# Properties predicted by machine learning for materials that may not exist (not calculations)

| Formula | Space group | System | Theory | Remark | Transition level above valence band (+1/0) [eV] |
|---|---|---|---|---|---|
| Cu<sub>2</sub>ZnSiSe<sub>3</sub>S | #8 | Zn-site Zr (Zr<sub>Zn</sub>) | ML-r2SCAN with HSE06 band edges | further charges may be stable | 1.22 |
| CdGa<sub>2</sub>S<sub>4</sub> | #82 | S on the Ga site (S<sub>Ga</sub>) | ML-r2SCAN with HSE06 band edges | further charges may be stable | 1.23 |
| Bi2ZnZrO6 | R3 | N on O's site | ML-r2SCAN with HSE06 band edges | further charges may be stable | 1.07 |
| ordered ZnTe<sub>0.5</sub>Se<sub>0.5</sub> | #156 | Zn-site Fe (Fe<sub>Zn</sub>) | ML-r2SCAN+rVV10 with HSE06 band edges | further charges may be stable | 0.22 |
| TeSe | #1 | Se-site F (F<sub>Se</sub>) | ML-HSE | further charges may be stable | 0.52 |
| ZnInON | #29 | Zn-site Fe (Fe<sub>Zn</sub>) | ML-r2SCAN with HSE06 band edges | further charges may be stable | 1.30 |
| MgSnN2 | I-42d | Pr on Mg's site | ML-HSE | further charges may be stable; 4f levels left out | 2.14 |
| Ca2MgO3 | Cmc21 | interstitial O | ML-r2SCAN with HSE06 band edges | further charges may be stable | 0.56 |